Surrogate-model predictions

With ML-predicted HSE06, we obtain for a pair made of a C dopant on an Al site and a Br dopant on an O site in α-Al2O3 (remark: shallow levels aren't counted) a transition level above valence band (+2/+1) of 4.19 eV.